Machine-learning estimates, not calculations

| Formula | Space group | Case | Theory | Result |
|---|---|---|---|---|
| monoclinic HfO2 | - | N on O's site next to a vacancy of O | ML-predicted HSE06 | fixed-charge binding energy (q = +6) -1.09 eV |
| wurtzite AlN | - | Nb on Al's site next to O on N's site | ML-predicted HSE06 | binding energy, neutral complex from neutral partners 1.32 eV |
| β-Si3N4 | - | single P atom replacing Si as a nearest neighbour of the Si interstitial | ML-HSE06 | binding energy of the +3 complex -1.31 eV |
| fluorite CaF2 | - | 1NN complex of substitutional Cl on the F site with the Ge-on-Ca substitution | ML-HSE06 | pair binding energy (Cl_F(0) + Ge_Ca(-2) + e⁻ → Cl_F–Ge_Ca(-3)) 1.26 eV |
| ZrSiO4 | I41/amd | complex of a Cd atom occupying a Zr site and substitutional Sn on the Zr sublattice | ML-predicted HSE06 | energy gain upon Cd_Zr(0) + Sn_Zr(0) → Cd_Zr–Sn_Zr(0) 0.14 eV |
| alpha-quartz SiO2 | P3221 | F on the O sublattice directly beside one Cu atom in an interstitial position | ML-HSE06 | fixed-charge binding energy for F_O(-1) + Cu_i(+1) → F_O–Cu_i(0) 2.59 eV |
| β-Ga2O3 | - | Br at an O site next to Mo in place of one Ga atom | estimated HSE06 | binding energy associated with Br_O(+1) + Mo_Ga(+2) → Br_O–Mo_Ga(+3) -0.95 eV |
| monoclinic ZrO2 | P21/c | Hf_Zr-Mo_Zr pair | ML-estimated HSE06 | complex binding energy with E_F at the conduction band's bottom -0.02 eV |
| GaSb-I | - | F_Sb-Si_Sb pair | ML-estimated HSE06 | reaction energy gain for F_Sb(0) + Si_Sb(-1) → F_Sb–Si_Sb(-1) 0.12 eV |
| wurtzite ZnO | P63mc | single Sc atom replacing Zn immediately neighbouring Si substituting for Zn | ML-predicted HSE06 | neutral-state association energy -0.92 eV |
| theta-Al2O3 | - | Li interstitial beside a K interstitial | surrogate HSE06 | complex binding energy, K_i(+1) + Li_i(+1) → K_i–Li_i(+2) -0.34 eV |
| HfZrO4 | Pc | W replacing a Zr atom beside Sr substituting for Hf, an ordered alloy | surrogate HSE06 | E_B (neutral) 5.25 eV |